Approximate values from a learned model for materials that may not exist (not first-principles results).

KCaLaH₆ in P3
functional: ML-r²SCAN shifted to the HSE06 gap
Abbe's number: 19.3

RbThF₅ in Pbcm
functional: ML-r2SCAN
elastic constant C11: 93 GPa